Estimates for ideal, clean interfaces

- TaN (10-10) [P-62m] covered by HfH2 (101) [I4/mmm]: surrogate r2SCAN+rVV10 work of separation W_sep 3.55 J m-2
- I4/mmm Ca4As2O(001) on P-3m1 SnSe2(0001): surrogate r2SCAN+rVV10 work of separation W_sep 0.66 J m-2
- R3m NiS(11-20) on Pm-3m CuAu3(110): surrogate r2SCAN+rVV10 work of separation W_sep 1.71 J m-2
- Im-3m Mo(100) on Fd-3m LaMg2(100): surrogate r2SCAN+rVV10 work of separation W_sep 2.96 J m-2
- In6S7 (100) [P21/m] covered by InS (010) [Pnnm]: surrogate r2SCAN+rVV10 work of separation W_sep 0.92 J m-2
- Pm-3m FeCo(110) on Fd-3m Fe3O4(110): surrogate r2SCAN+rVV10 work of separation W_sep 2.94 J m-2
- YSi2 (001) [I41/amd] covered by Cu3Au (100) [Pm-3m]: surrogate r2SCAN+rVV10 work of separation W_sep 2.92 J m-2
- In6WO12 (0001) [R-3] covered by MoS2 (0001) [R3m]: surrogate r2SCAN+rVV10 work of separation W_sep 0.38 J m-2
- YNi2 (100) [Fd-3m] covered by InBi (001) [P4/nmm]: surrogate r2SCAN+rVV10 work of separation W_sep 2.24 J m-2
- LaOF (101) [P4/nmm] covered by AgBr (111) [Fm-3m]: surrogate r2SCAN+rVV10 work of separation W_sep 0.63 J m-2
- Ge (111) [Fd-3m] covered by NbB2 (0001) [P6/mmm]: surrogate r2SCAN+rVV10 (remark: this method failed a lab check: work of separation) work of separation W_sep 3.42 J m-2
- Ba3SiO5 (001) [I4/mcm] covered by LiPb (10-11) [R-3m]: surrogate r2SCAN+rVV10 (remark: this method failed a lab check: work of separation) work of separation W_sep 0.74 J m-2
- GaSb (111)B [F-43m] covered by CoGa3 (111) [P42/mnm]: surrogate r2SCAN+rVV10 (remark: this method failed a lab check: work of separation) work of separation W_sep 1.51 J m-2
- CaWO4 (112) (scheelite type) with a Hf (0001) overlayer: surrogate r2SCAN+rVV10 (remark: this method failed a lab check: a work of adhesion's change between two substrates) work of separation W_sep 1.96 J m-2
- Mo2N (100) (anti-anatase type) with a Tl (0001) overlayer: surrogate r2SCAN+rVV10 (remark: this method has passed no lab check, and failed one on pairs that react) work of separation W_sep 1.63 J m-2
- TeO2 (101) [P41212] covered by Tl (10-11) [P63/mmc]: surrogate r2SCAN+rVV10 (remark: this method failed a lab check: work of separation) work of separation W_sep 0.59 J m-2
- Pt2Ge (10-10) [P-62m] covered by VP (10-10) [P63/mmc]: surrogate r2SCAN+rVV10 work of separation W_sep 2.66 J m-2
- Fm-3m Co(110) on F-43m InP(110): surrogate r2SCAN+rVV10 (remark: this method failed a lab check: work of separation) work of separation W_sep 2.7 J m-2
- ZrMo2O8 (001) [C2/c] covered by Pd3Sn (100) [Pm-3m]: surrogate r2SCAN+rVV10 (remark: this method failed a lab check: work of separation) work of separation W_sep 0.95 J m-2
- AlTi4N3 (0001) [P63/mmc] covered by Y2BiO2 (101) [I4/mmm]: surrogate r2SCAN+rVV10 work of separation W_sep 2.32 J m-2
- CuAu(101) on O-ended PdCoO2(0001) (delafossite structure): surrogate r2SCAN+rVV10 (remark: this method has passed no lab check, and failed one on pairs that react) work of separation W_sep 2.68 J m-2
- Mo3Si (110) [Pm-3n] covered by Os (10-10) [P63/mmc]: surrogate r2SCAN+rVV10 work of separation W_sep 5.56 J m-2
- CuGaSe2 (101) [I-42d] covered by PdCoO2 (01-12) [R-3m]: surrogate r2SCAN+rVV10 (remark: this method failed a lab check: work of separation) work of separation W_sep 1.15 J m-2
- AlSb (100) [F-43m] covered by CdSnAs2 (100) [I-42d]: surrogate r2SCAN+rVV10 work of separation W_sep 1.54 J m-2